Hf3BaC [Cmcm] by ML-DFT-r2SCAN -> absorptive part of the interband relative permittivity at 0.5 eV 38.9
PdNiGe2 [#31] by ML-DFT-r2SCAN -> absorptive part of the interband relative permittivity at 0.5 eV 42.8
AlRe2Ti [#225] by ML-DFT-r2SCAN -> absorptive part of the interband relative permittivity at 0.5 eV 59
Sn2Ir3Lu [#74] by ML-DFT-r2SCAN -> absorptive part of the interband relative permittivity at 0.5 eV 55
Ir9ScCa2 [#123] by ML-DFT-r2SCAN -> absorptive part of the interband relative permittivity at 0.5 eV 102
Ru5Zr2ScB2 [#65] by ML-DFT-r2SCAN -> absorptive part of the interband relative permittivity at 0.5 eV 64
W8Zn8V7Al8Ta [#47] by ML-DFT-r2SCAN -> absorptive part of the interband relative permittivity at 0.5 eV 62
Zn4Al6CaSi [#204] by ML-r2SCAN+rVV10 -> absorptive part of the interband relative permittivity at 0.5 eV 117
Mg6AlZn5Pd2 [P4/mmm] by ML-DFT-r2SCAN -> absorptive part of the interband relative permittivity at 0.5 eV 118
Ca2NiPtN [C2/m] by ML-DFT-r2SCAN -> absorptive part of the interband relative permittivity at 0.5 eV 19.7
Sc10Cu5SiGe2Rh4 [P-42m] by ML-DFT-r2SCAN -> absorptive part of the interband relative permittivity at 0.5 eV 70
Ir2CaP2 [#139] by ML-DFT-r2SCAN -> absorptive part of the interband relative permittivity at 0.5 eV 22.6